Surrogate-model predictions

When P21/m Ir4Si5(001) on P-3m1 Ac2O3(01-11) is calculated with ML-estimated r²SCAN+rVV10 (remark: this method failed a lab check: work of separation), the separation work is 1.5 J m-2. We ran ML-estimated r²SCAN+rVV10 on YSe(100) on top of ThNi2(10-11) and found that its separation work is 1.4 J m-2. When cubic CuI(100) on top of SiC(100) [F-43m] is calculated with ML-estimated r²SCAN+rVV10, the separation work is 1.6 J m-2. We ran ML-estimated r²SCAN+rVV10 on R-3m Sr2NI(10-14) on Pnma MoO3(100) and found that its separation work is 0.8 J m-2. We ran ML-estimated r²SCAN+rVV10 on AuZn(110) on top of NbSe2(0001) and found that its separation work is 0.8 J m-2. We ran ML-estimated r²SCAN+rVV10 on SnO2(100) on top of NaInS2(10-14) and found that its separation work is 0.5 J m-2. When PdSi(011) (MnP structure) with a TiN(001) overlayer is calculated with ML-estimated r²SCAN+rVV10 (remark: this method has passed no lab check, and failed one on pairs that react), the ideal work of separation (W_sep) is 1.6 J m-2. When Pm-3m SrTl(100) on Pmmn Cu3Al(021) is calculated with ML-estimated r²SCAN+rVV10, the separation work is 2.1 J m-2. We ran ML-estimated r²SCAN+rVV10 on Ti2N(110) (anti-rutile structure) with an Y(0001) overlayer (remark: this method has passed no lab check, and failed one on pairs that react) and found that its ideal work of separation (W_sep) is 2.6 J m-2. When I4/m Ti5Te4(100) on Pnma GdAlO3(100) is calculated with ML-estimated r²SCAN+rVV10 (remark: this method failed a lab check: work of separation), the separation work is 0.9 J m-2. We ran ML-estimated r²SCAN+rVV10 on I41/amd MoB(001) on I4/m Nb4N5(001) and found that its separation work is 3.7 J m-2. We ran ML-estimated r²SCAN+rVV10 on CaMoO4(001) (scheelite structure) with an Ag(111) overlayer (remark: this method failed a lab check: a work of adhesion's change between two substrates) and found that its ideal work of separation (W_sep) is 0.5 J m-2.